# Machine-learning estimates (not first-principles results)

When K$_{2}$Co(TeO$_{3}$)$_{2}$ (C2/m, No. 12) is calculated with ML-r2SCAN+U, the logarithmic derivative of the magnetic moment with respect to volume is 0.00. When the calcium sodium cobalt oxide CaNa$_{3}$Co$_{4}$O$_{12}$ (P$\bar{3}$, No. 147) is calculated with ML-r2SCAN+U, the logarithmic derivative of the magnetic moment with respect to volume is 0.58. We ran ML-DFT-r2SCAN on the barium yttrium manganese phosphide BaYMn$_{4}$P$_{4}$ (P4/mmm, No. 123) and found that its logarithmic derivative of the magnetic moment with respect to volume is 0.65. When the Pd-Ir-Zn compound PdIr$_{2}$Zn (R$\bar{3}$m, No. 166) is calculated with ML-DFT-r2SCAN, the logarithmic derivative of the magnetic moment with respect to volume is 5.36. When the magnesium tantalum cobalt germanide MgTaCoGe$_{3}$ (Amm2, No. 38) is calculated with ML-DFT-r2SCAN, the logarithmic derivative of the magnetic moment with respect to volume is 5.93. We ran ML-r2SCAN+U on La$_{3}$Fe$_{3}$SiAuO$_{12}$ (P2$_{1}$/m, No. 11) and found that its logarithmic derivative of the magnetic moment with respect to volume is 0.11. We ran ML-r2SCAN+U on FeIr(BO$_{3}$)$_{2}$ (R$\bar{3}$, No. 148) and found that its logarithmic derivative of the magnetic moment with respect to volume is 0.07. We ran ML-DFT-r2SCAN on Sb8Sr6Ni (R-3) and found that its logarithmic derivative of the magnetic moment with respect to volume is 1.41. When the radium calcium ruthenium oxide Ra$_{3}$CaRuO$_{6}$ (R$\bar{3}$c, No. 167) is calculated with ML-DFT-r2SCAN, the logarithmic derivative of the magnetic moment with respect to volume is 0.10. When the copper cadmium oxide CuCd$_{2}$O$_{3}$ (Immm, No. 71) is calculated with ML-r2SCAN+U+rVV10, the logarithmic derivative of the magnetic moment with respect to volume is 0.19. We ran ML-DFT-r2SCAN on the Ca-La-Ni-Ga compound CaLa$_{2}$Ni$_{4}$Ga$_{2}$ (C2/m, No. 12) and found that its logarithmic derivative of the magnetic moment with respect to volume is 2.88. When hexagonal In3NiBiS7 (P63, no. 173) is calculated with ML-DFT-r2SCAN, the logarithmic derivative of the magnetic moment with respect to volume is 0.13. When the Ni-Pd-Pt compound NiPdPt (P4/nmm, No. 129) is calculated with ML-DFT-r2SCAN, the logarithmic derivative of the magnetic moment with respect to volume is 0.50. When the Hf-Mn-Al compound HfMn$_{2}$Al$_{5}$ (I4/mmm, No. 139) is calculated with ML-DFT-r2SCAN, the logarithmic derivative of the magnetic moment with respect to volume is 1.30.